# Output of a DFT surrogate (not first-principles results)

## CaBi₂HfO₆ (space group R3), Nb atom occupying a Hf lattice site (Nb_Hf)
ML-r2SCAN with HSE06 band edges results
remark: further charges may be stable
(+/0) level relative to the valence band maximum: 3.13 eV

## La₁₇.₇Si₁₀.₃Al₆.₃Ta₂.₆O₆₃.₁ glass
ML-DFT-r2SCAN results
remark: a learned potential made the glass
formation energy per atom: -3.40 eV/atom

## LaCoSb₆ (space group P4/mmm)
ML-DFT-r2SCAN results
bulk modulus: 67 GPa

## Cr₂FeCo₂CuO₈ (space group Imma)
ML-r2SCAN+U and HSE06 results
total (electronic + ionic) dielectric constant: 12.1

## GeSbPSe glass (atomic ratio Ge:Sb:P:Se = 17:39:7:37)
ML-r2SCAN+rVV10 results
remark: a learned potential made the glass
Young's modulus: 27.0 GPa

## Cu alloyed with F (T = 400 K)
ML-DFT-r2SCAN results
free energy change per solute atom on segregation from the bulk to grain boundaries: -1.01 eV

## SiSbSeS glass (atomic ratio Si:Sb:Se:S = 23:17:11:49)
ML-r2SCAN+D3 results
remark: a learned potential made the glass
formation energy per atom: -0.44 eV/atom

## Cs₉Rb₅Po₆Te₄Au₂ (space group Cc), V_Po migration, path: the easiest
ML-r2SCAN+rVV10 on a learned potential's paths results
activation energy for migration: 0.91 eV

## amorphous Ta45W28Ge27 oxide
ML-r2SCAN+rVV10 results
remark: a learned potential made the glass
formation energy per atom: -2.45 eV/atom

## CdZn₃S₄ (space group I4̄2m), S vacancy (V_S)
ML-DFT-HSE06 results
remark: further charges may be stable
(0/-) level relative to the valence band maximum: 2.89 eV

## Si(110)–WC interface
ML-r2SCAN with HSE06 band edges results
remark: this method failed a lab check
E_c − E_F at the interface: 0.42 eV

## TbNiGe (102) (space group Pnma)
an ML model of the study of adsorption in HSE06 (starting from r2SCAN's structures) results
DFT-HSE06 adsorption energy of atomic hydrogen: -0.85 eV

## amorphous SiO₂/HfO₂ with a mixed-oxide dipole layer (75% Mo, 25% Tl)
ML-DFT-r2SCAN results
remark: a learned potential made the glass; this method failed a lab check; the HfO2 is largely crystalline
threshold voltage shift ΔV_th: -0.574 V

## Zn₂₂.₅B₁₆.₆Al₉.₈O₂₉.₁N₂₂ glass
ML-r2SCAN+rVV10 results
remark: a learned potential made the glass
formation energy per atom: -1.61 eV/atom

## strontium metagermanate (space group R3c), interstitial H atom (Hᵢ)
an ML model of the study of a defect (r2SCAN, against HSE06's band edges) results
remark: further charges may be stable
defect formation energy E_f (E_F at midgap, most favorable chemical potentials): 0.24 eV

## PSe glass (atomic ratio P:Se = 15:85)
ML-DFT-r2SCAN results
remark: a learned potential made the glass
ε_s: 9.4